These calculated values have been blurred a little, so none is exact

baddeleyite-type HfO₂, Liᵢ–N_O pair by approximate HSE06 => binding energy Eb (energy cost of separating the pair) for (N_O-Liᵢ)²⁺ formed from N_O⁺ + Liᵢ⁺ -0.1 eV
alpha-Al2O3 (space group R-3c), Mg on Al's site next to Zn on Al's site by approximate HSE06 => binding energy Eb (energy cost of separating the pair) for (Mg_Al-Zn_Al)²⁻ formed from Mg_Al⁻ + Zn_Al⁻ -0.81 eV
4H-SiC, V_C–Si_C pair by approximate HSE06 (remark: Si_C–v_C can rearrange into a lower defect) => binding energy Eb (energy cost of separating the pair) for neutral pair from neutral constituents 1.42 eV
GaN, V_Ga–Be_Ga pair by approximate HSE06 (remark: Be_Ga–v_Ga(+2) can rearrange into a lower defect; the host may rearrange around Be_Ga–v_Ga(+2); Be_Ga–v_Ga can rearrange into a lower defect) => binding energy Eb (energy cost of separating the pair) for (Be_Ga-V_Ga)²⁺ formed from Be_Ga⁰ + V_Ga⁺ + h⁺ 1.05 eV
beta-Ga₂O₃, Si_Ga–Ge_Ga pair by approximate HSE06 => binding energy Eb (energy cost of separating the pair) for (Ge_Ga-Si_Ga)²⁺ formed from Ge_Ga⁺ + Si_Ga⁺ -0.61 eV
GaAs, Si_Ga–Mg_Ga pair by approximate HSE06 => binding energy Eb (energy cost of separating the pair) for neutral pair from neutral constituents 1.95 eV
α-quartz SiO₂, Cuᵢ–Ga_Si pair by approximate HSE06 (remark: the host may rearrange around Ga_Si–Cu_i(-2); the host may rearrange around Cu_i(-1)) => binding energy Eb (energy cost of separating the pair) for n-type limit, EF = Ec -0.2 eV